However they are worded, all statements below give machine-learned estimates of the named method's results, not calculations or measurements. Some random noise has been added.

The interstitial detachment energy (cost of moving the added interstitial far from the cluster, all species neutral) for the Ag_i defect trapped by the PV cluster in diamond cubic Si (Fd-3m), according to surrogate HSE06, is 4.4 eV.
In this work, the trapping energy (energy released when the neutral cluster binds one more neutral interstitial) for the complex formed when interstitial Al joins a vacancy whose nearest neighbours include three S in diamond-cubic Ge (Fd-3m) at the surrogate HSE06 level is 3.2 eV.
According to surrogate HSE06, the binding energy Eb for neutral pair from neutral constituents (isolated defects minus complex) for the Cd(Ge)–Ptᵢ center in zinc-blende Si₀.₅Ge₀.₅ (F4̄3m, no. 216, ordered alloy structure) equals 1.7 eV.
In this work, the binding energy (positive if they attract) (between neutral defects) for the complex formed by substitutional Cu and substitutional Pd in α-germanium at the surrogate HSE06 level is about 0.67 eV.
Density functional theory with surrogate HSE06 puts the incremental interstitial binding energy for an extra Ta atom between lattice sites held at the dopant-decorated vacancy Bi4V in diamond-cubic germanium (#227) (remark: all defects neutral) at 1.0 eV.
In the case of a defect pair of Se replacing Ge and an interstitial N atom in zinc-blende SiGe (atomically ordered alloy), the binding energy (positive if they attract) (between neutral defects) from surrogate HSE06 is about 1.5 eV.
For Ga on Si's site next to Ru on Si's site in diamond cubic Si (Fd-3m), the binding energy (neutral defects, positive = bound) expected from surrogate HSE06 is about 0.39 eV.
Evaluating the binding energy of the complex (positive means attraction) for neutral pair from neutral constituents for the aluminum-lithium pair (Al_Ge–Li_i) in α-germanium with surrogate HSE06 gives 1.26 eV.
The surrogate HSE06 association energy for neutral defects (positive = bound) for a defect pair of Pt in an interstitial position and W in an interstitial position in germanium (Ge) is 0.98 eV.
Property: association energy (isolated defects minus complex) for neutral defects; system: S_i–Li_Ge in α-germanium; surrogate HSE06 value: about 2.4 eV.
Surrogate HSE06 attachment energy (one extra neutral interstitial joining a neutral cluster, positive if bound) for the Mg3V complex in diamond cubic Si (Fd-3m) after capturing one Au atom in an interstitial position: about 3.7 eV.
If you need the E_bind for neutral defects (> 0 is attractive) for a rhenium atom occupying a germanium lattice site paired with a carbon atom occupying a silicon lattice site (Re_{Ge}–C_{Si}) in zinc-blende SiGe (alloy in an ordered configuration), surrogate HSE06 gives about 1.0 eV.
Question: For Co on Si's site next to interstitial Pt in zinc-blende SiGe (F-43m, an ordered alloy), what is the binding energy (neutral defects, energy released on pairing) in surrogate HSE06? Answer: 1.86 eV.
At the surrogate HSE06 level, the interstitial detachment energy (cost of moving the added interstitial far from the cluster, all species neutral) for an interstitial Au atom held at a dopant-vacancy complex of composition AlV in diamond-cubic germanium is about 4.6 eV.
